Estimates, from a fitted model

Columns: ML-estimated θ_D [K]; ML-estimated shear modulus [GPa]; ML-estimated Youngs modulus [GPa]; ML-estimated volume per atom [Å³]; ML-estimated formation enthalpy [eV/atom]
PdSn3.8Si0.2, 217, 25.9, 75, 23.1, -0.27
BaYCoO4, 384, 60, 153, 13.86, -2.79
GeW3, 411, 148, 374, 15.20, 0.00
Zr2Ge, 400, 85, 214, 19.82, -0.84
Fm-3m HfPd2B, 242, 50.1, 139, 13.83, -0.73
Ba2OY3, 178, 15.4, 37.9, 35.4, -1.09
Ba3NdRhO6, 325, 47.5, 124, 16.47, -2.75
TlNdSe2, 178, 21.8, 55, 30.0, -1.52
Re3B0.92O0.08, 379, 168, 427, 12.29, -0.23
Na2Ir0.53Ru0.47O3, 363, 37.4, 99, 11.38, -1.51
Pbcn GeMo2, 459, 104, 274, 15.02, -0.16
As1.5Te3N0.5, 167, 15.0, 37.6, 27.7, 0.02
V3Sb7, 239, 37.0, 95, 20.8, -0.15
Ag3As11, 235, 25.1, 64, 23.0, 0.02
P-3m1 Be3Bi2, 232, 27.5, 69, 18.79, 0.12
Sr0.1Ca0.9Co1.86As2, 269, 43.1, 109, 16.87, -0.64
Zr2P, 371, 77, 204, 18.69, -1.22
LaCo4Sb12, 305, 60, 145, 22.6, -0.28
Ni2Lu3Ge3, 309, 59, 151, 17.95, -0.83
Ni6SeW6, 369, 113, 302, 13.35, -0.11
Zr0.87Fe2Y0.13, 415, 68, 174, 15.02, -0.23
I-42m Zr3Ru, 255, 36.4, 104, 20.4, -0.36
GdFeBi, 210, 35.8, 90, 23.3, -0.51
Gd4IrGe, 196, 30.0, 79, 25.8, -0.71
BaCe2Ni2P4, 316, 45.3, 115, 20.6, -1.21
Eu2TmSb2As, 198, 27.9, 68, 29.2, -1.24
SrPdSn1.2Ti1.8, 253, 34.4, 92, 22.0, -0.61
Tb3Al7Ag2, 360, 55, 138, 19.40, -0.49
SnVNi, 342, 58, 152, 16.11, -0.21
CaVSi2O7, 621, 64, 168, 11.50, -3.07
Y11Sn3C8, 376, 56, 137, 20.0, -0.66
Pb0.91Sr0.09Te, 169, 23.2, 59, 33.5, -0.46